C:H glass (33 at.% H, ρ = 1.716 g/cm³)
functional: ML-r²SCAN+rVV10
remark: a learned potential made the glass
mean bond length: 1.45 Å

YScSiPdAu8 (#156)
functional: ML-r2SCAN meta-GGA
bulk over shear modulus: 5.1

BaCoLiP (#129)
functional: ML-r2SCAN meta-GGA
hydrostatic bulk modulus: 34 GPa

Rb4Y6Zr2Sn3S18 (#12)
functional: ML-r²SCAN+rVV10
distance to the next conduction band: 0.1 eV

AuBi4 (I41/a)
functional: ML-r²SCAN+rVV10
reflectance (550 nm): 72 %

Ca2SiTe4 (#105)
functional: ML-r²SCAN+rVV10
elastic constant (C33): 45 GPa

LiIrPbH6 (#216)
functional: ML-r²SCAN shifted to the HSE06 gap
onset of direct absorption at 1 per μm: 3.5 eV

ordered Cs0.5Na0.5CaF3 (#225)
functional: ML-r2SCAN meta-GGA
estimated least direct gap: 7.6 eV